Estimated by a model fitted to DFT

| Crystal | Functional | Remark | Work of separation [J m⁻²] |
|---|---|---|---|
| hexagonal NdGa2(0001)/rhombohedral indium monoselenide (0001) | estimated r²SCAN+rVV10 | this method failed a lab check: work of separation | 2.04 |
| rhombohedral RbLuS2(10-11)/tetragonal barium peroxide (001) | estimated r²SCAN+rVV10 | - | 0.34 |
| tetragonal iron platinum (100)/hexagonal Ta2AlC(0001) | estimated r²SCAN+rVV10 | - | 5.45 |
| L10 platinum manganese (110)/orthorhombic molybdenum trioxide (100) | estimated r²SCAN+rVV10 | this method failed a lab check: work of separation | 1.7 |